Estimates, from a fitted model

For each compound: ML-estimated highest phonon frequency ω_max [cm⁻¹]; ML-estimated volume per atom [Å³ per atom]; ML-estimated modulus of rigidity [GPa]; ML-estimated melting point [K]
Cs3VSe4 (space group I-43m), 362, 38.4, 6.0, 1032
GaAsNi2O6, 819, 10.33, 75, 1746
SmC0.05N0.95, 370, 15.84, 96, 2652
NiO0.25S0.75, 475, 13.22, 51, 1446
Fe2BaTeS6, 414, 23.2, 17.4, 1119
Mg0.98Fe0.02Bi2O4, 648, 15.21, 32.4, 1257
Er8Se4SBr10O14, 925, 21.3, 16.5, 1219
BiCON, 2099, 16.11, 18.1, 735